Machine-learning estimates for materials that may not exist (not calculations):

Nb3Ra2RbO10 (P4/mmm); ML-DFT (r2SCAN); G-modulus 48 GPa
Ni2Sn (Fd-3m); ML-r2SCAN+rVV10; predicted Eg 0.0 eV
Mn5Fe4 (Immm); ML-DFT (r2SCAN); predicted Eg 0.0 eV
MgZn2 (Cmm2); ML-DFT (r2SCAN); G-modulus 38 GPa
amorphous B48Sb38In14; ML-r2SCAN+rVV10 (remark: a learned potential made the glass); Young's modulus 62 GPa
P2MoO5 (C2/m); ML-r2SCAN+U; predicted Eg 2.6 eV
Pd (Fm-3m), dilute Al impurity; ML-DFT (r2SCAN); impurity solution energy relative to its pure element -2.7 eV
interface of Al0.125Ga0.875As0.375P0.625 with AlAsP (P content 12.5%), pseudomorphic on Al0.5Ga0.5P(001); ML-HSE06+SOC (remark: this method failed a lab check); conduction band step from Al0.125Ga0.875As0.375P0.625 to AlAs0.875P0.125 -0.5 eV
CsGdC2O6 (C2/c); ML-DFT (r2SCAN); CBM effective mass 5 mₑ
SnTm2S5 (Imm2); ML-DFT (r2SCAN); CBM effective mass 0.5 mₑ
film of largely disordered Zn3W on a-HfO2; ML-DFT (r2SCAN) (remark: a learned potential made the glass); unrelaxed W_sep 1.6 J/m2
TmPtCuSi2 (I-4m2), (001) surface; ML-DFT (r2SCAN); surface energy 1.8 J/m2
LuBaP2O7 (P-4m2); ML-r2SCAN+U and HSE06; optical dielectric constant 2.8
GaAu4Y5 (P4/mmm); ML-DFT (r2SCAN); Drude plasma energy ħΩ_p 4.3 eV
tetragonal LaSF(001)/orthorhombic Ca2Si(001); ML-r2SCAN+rVV10 (remark: this method failed a lab check); work of separation (WoS) 0.9 J/m2
amorphous Si15Sb32Te27Se26 (at.%); ML-DFT (r2SCAN) (remark: a learned potential made the glass); static relative permittivity εr 20
Nb3In contact on 4H-SiC(0001); ML-DFT (r2SCAN); interfacial energy γ 1.3 J/m2
Rh5Zn2As (Pbam); ML-DFT (r2SCAN); Drude plasma energy ħΩ_p 3.2 eV
interface of β-AlIn0.25Ga0.75O3 with β-(In0.25Ga0.75)2O3, pseudomorphic on β-Ga2O3(010); an ML model of a dielectric-dependent hybrid+SOC (remark: this method failed a lab check); conduction band step from β-AlIn0.25Ga0.75O3 to β-In0.5Ga1.5O3 -1.1 eV
Os4Hf2ScP4 (Immm); ML-DFT (r2SCAN); Drude plasma energy ħΩ_p 3.0 eV
I4/mmm MoSi2(001) on P21/m HfSe3(001); ML-r2SCAN+rVV10 (remark: this method failed a lab check); work of separation (WoS) 0.8 J/m2
ZnBa2N2 (I4/mmm), La_Ba defect; ML-hybrid DFT (HSE06) (remark: further charges may be stable); (0/+) charge transition level above the VBM 1.3 eV
Sc (P63/mmc), dilute Ge solute; ML-DFT (r2SCAN); impurity solution energy relative to its pure element -1.6 eV
ThSrK2S4 (P-1); ML-r2SCAN+rVV10; hole eff. mass 2.2 mₑ